Predictions of a model fitted to DFT for real and hypothetical materials (not first-principles results).

ZnNi2Ge3 [P-4m2], (1 1 0) surface | ML-r2SCAN+rVV10 | specific surface energy: 1.33 J/m²
NiSr2TeO6 [R-3m], (11-20) surface | ML-r2SCAN+U | specific surface energy: 1.08 J/m²
In2CaSe4 [Immm], (1 0 0) surface | ML-DFT-r2SCAN | specific surface energy: 0.30 J/m²
Ni3ZnNb2Ti2 [Fm-3m], (1 0 0) surface | ML-DFT-r2SCAN | specific surface energy: 2.28 J/m²
AlSrH5 [Pbcm], (1 0 0) surface | ML-r2SCAN+rVV10 | specific surface energy: 0.61 J/m²
Ti2Co2Nd [I4/mmm], (1 0 2) surface | ML-DFT-r2SCAN | specific surface energy: 1.75 J/m²
Ac3SmNb4O16 [Pca21], (110) surface | ML-r2SCAN+rVV10 | specific surface energy: 1.23 J/m²
CuRhLaP2 [I-4m2], (1 1 0) surface | ML-DFT-r2SCAN | specific surface energy: 0.93 J/m²